Surrogate-model predictions

monoclinic HfO2, Al_Hf-Cu_i pair by ML-predicted HSE06 → Fermi-level-dependent binding energy at mid-gap 1.09 eV
bulk 2H-MoS2, Be interstitial and one Re atom in place of a host Mo atom side by side by surrogate HSE06 → pair binding energy (Re_Mo(+1) + Be_i(+1) → Re_Mo–Be_i(+2)) -0.26 eV
wurtzite AlN, Mo on Al's site next to interstitial Co by surrogate HSE06 → binding energy associated with Mo_Al(+2) + Co_i(+2) → Mo_Al–Co_i(+4) -1.61 eV
monoclinic ZrO2, Cl on O's site next to interstitial Mn by ML-predicted HSE06 → binding energy (positive if they attract) (Fermi level at the host's own trapped hole's level) -1.32 eV
bulk 2H-WS2, O interstitial next to Lu substituting for W by estimated HSE06 → neutral complex dissociation energy 0.65 eV
HfZrO4 in Pc, one Y atom in place of a host Zr atom and Ca occupying one Hf site on neighbouring sites, an ordered alloy by surrogate HSE06 → binding energy of the complex formed via Ca_Hf(-2) + Y_Zr(-1) → Ca_Hf–Y_Zr(-3) -0.28 eV
4H-SiC, complex formed by Nb replacing C and vanadium in an interstitial position by surrogate hybrid DFT (HSE06) → binding energy Eb for neutral defects (positive if bound) 1.52 eV
beta-Ga2O3, nearest-neighbor pair of a Mn interstitial and a Cl_i interstitial by ML-HSE06 → binding energy of the complex formed via Cl_i(+1) + Mn_i(+1) → Cl_i–Mn_i(+2) 0.38 eV
crystalline InGaZnO4, with Ga and Zn ordered in rows, single Cr interstitial immediately neighbouring N substituting for O by estimated HSE06 → binding energy (positive if they attract) (between neutral defects) 1.57 eV
hexagonal GaN, Cd_Ga substitutional defect and Si at a site normally held by N on neighbouring sites by surrogate HSE06 → binding energy with pair and constituents neutral 1.59 eV
alpha-Al2O3, Cu_Al-V_O complex by ML-estimated HSE06 → E_B (neutral) 5.41 eV
diamond-cubic Ge in Fd-3m, complex of a Ga_Ge substitution and Mo at a Ge site by surrogate HSE06 → binding energy with the Fermi level at the valence band's top 0.82 eV
rock-salt MgO, Al substituting for Mg paired with Hf replacing a Mg atom by ML-predicted HSE06 → binding energy (attraction positive) for Al_Mg(+1) + Hf_Mg(+1) → Al_Mg–Hf_Mg(+2) -0.3 eV
sphalerite (ZnS), nearest-neighbor pair of a copper interstitial and a V_S vacancy by ML-estimated HSE06 → binding energy with the Fermi level at the conduction band's bottom 1.35 eV
quartz (SiO2) in P3221, nearest-neighbor pair of interstitial fluorine and a bromine atom occupying an oxygen site by ML-HSE06 → binding energy at E_F = the conduction band's bottom -0.19 eV
zinc-blende GaAs, Nb_Ga-C_i pair by ML-HSE06 → binding energy for E_F pinned at mid-gap 0.82 eV